Estimates for ideal, clean interfaces

At the ML-estimated r2SCAN+rVV10 level, Pm-3n Nb3Sn(110) on R-3m KLaS2(10-14) (remark: this method failed a lab check: work of separation) shows a work of separation of 1.51 J/m².

According to ML-estimated r2SCAN+rVV10, potassium(110) grown on bismuth selenide (0001) (remark: this method failed a lab check: work of separation) has a work of separation of 0.88 J/m².

At the ML-estimated r2SCAN+rVV10 level, iron platinum (100) grown on ZrCoBi(110) (remark: this method failed a lab check: work of separation) shows a work of separation of 3.05 J/m².

At the ML-estimated r2SCAN+rVV10 level, cubic cadmium selenide (110) grown on scandium(III) telluride (001) shows a work of separation of 0.9 J/m².

At the ML-estimated r2SCAN+rVV10 level, Pm-3m NbRh3(100) on I41/a BaMoO4(001) (remark: this method failed a lab check: work of separation) shows a work of separation of 1.8 J/m².

According to ML-estimated r2SCAN+rVV10, Mo₃Ge(110) grown on nickel monoaluminide (110) has a work of separation of 4.25 J/m².

According to ML-estimated r2SCAN+rVV10, P42/mnm CrO2(110) on Pm-3m TmTl(111) has a work of separation of 3.45 J/m².

According to ML-estimated r2SCAN+rVV10, Ti₈C₅(0001) grown on V₂GaC(0001) has a work of separation of 6.31 J/m².

According to ML-estimated r2SCAN+rVV10, PaIr₃(111) grown on antimony telluride (0001) (remark: this method failed a lab check: work of separation) has a work of separation of 1.76 J/m².

According to ML-estimated r2SCAN+rVV10, LuNiSb(110) grown on copper gallium diselenide (110) has a work of separation of 1.41 J/m².

At the ML-estimated r2SCAN+rVV10 level, scandium monoselenide (100) grown on YPt₂(111) shows a work of separation of 2.14 J/m².

According to ML-estimated r2SCAN+rVV10, ferroelectric orthorhombic hafnium oxide (100) grown on beryllium selenide (100) has a work of separation of 1.94 J/m².